Task: estimate the ML-r2SCAN result for Fe1 K1 La6 S19 Sn4 in #2.
Answer: electron effective mass m* 16.7 m₀

Q: What does ML-r2SCAN give for Al1 F6 K1 Mg1 in #74?
A: The electron effective mass m* is 0.57 m₀.

Task: estimate the ML-r2SCAN result for As4 Cr3 Mo1 O24 Tl4 in #5.
Answer: electron effective mass m* 9.3 m₀

Q: What does ML-r2SCAN+rVV10 give for Cs2 N1 P2 S6 in #14?
A: The electron effective mass m* is 4.3 m₀.

Task: estimate the ML-r2SCAN result for Al1 Ce2 La3 O10 in #157.
Answer: electron effective mass m* 31 m₀

Q: What does ML-r2SCAN give for F4 Ga1 In3 O4 in #176?
A: The electron effective mass m* is 0.31 m₀.

Q: What does ML-r2SCAN+rVV10 give for H13C10SN9O6 in #121?
A: The electron effective mass m* is 8.8 m₀.

Task: estimate the ML-r2SCAN result for C5H7N3OS2 in #2.
Answer: electron effective mass m* 4.4 m₀

Q: What does ML-r2SCAN give for Be3(VO4)2·2H2O in #15?
A: The electron effective mass m* is 9.3 m₀.

Task: estimate the ML-r2SCAN+U result for Ag3 F7 Ge1 in #8.
Answer: electron effective mass m* 0.53 m₀

Task: estimate the ML-r2SCAN+rVV10 result for Bi3 Ca6 P1 in #12.
Answer: electron effective mass m* 0.185 m₀

Q: What does ML-r2SCAN give for As1 F6 K2 Li1 in #225?
A: The electron effective mass m* is 1.92 m₀.

Task: estimate the ML-r2SCAN+rVV10 result for Ba1 Ca2 O2 Sr1 Te2 in #15.
Answer: electron effective mass m* 0.50 m₀

Q: What does ML-r2SCAN+U give for Rb5Li2Mg3Mn2Cl8F9 in P1?
A: The electron effective mass m* is 0.53 m₀.

Task: estimate the ML-r2SCAN result for Co1 Ga1 Rb1 S3 in #73.
Answer: electron effective mass m* 7.7 m₀

Task: estimate the ML-r2SCAN result for O6 Pb1 S1 Sn1 in #163.
Answer: electron effective mass m* 0.53 m₀

Q: What does ML-r2SCAN+rVV10 give for C10H9BrCuNS in #2?
A: The electron effective mass m* is 5.5 m₀.

Task: estimate the ML-r2SCAN+U result for Mn2In2MoF11 in P-3.
Answer: electron effective mass m* 0.88 m₀

Q: What does ML-r2SCAN give for Ba2Na4InPd2Rh3S10 in Cc?
A: The electron effective mass m* is 3.1 m₀.

Q: What does ML-r2SCAN give for Ba1 Rh4 S8 in #12?
A: The electron effective mass m* is 1.23 m₀.

Q: What does ML-r2SCAN+rVV10 give for Al2SeF4 in Ima2?
A: The electron effective mass m* is 0.49 m₀.

Q: What does ML-r2SCAN+rVV10 give for Ba1 Se3 Sr1 Zn1 in #62?
A: The electron effective mass m* is 0.45 m₀.

Q: What does ML-r2SCAN give for Li1 O2 V1 in #194?
A: The electron effective mass m* is 5.6 m₀.

Q: What does ML-r2SCAN+rVV10 give for Ac3 Ag1 Se7 Si1 in #173?
A: The electron effective mass m* is 0.75 m₀.